Estimates from a network trained on simulations for known or invented materials:

We ran ML-r2SCAN+U on LiCaAlF6 (LiCAF) (remark: without LO-TO splitting) and found that its highest zone-center phonon is 652 cm⁻¹.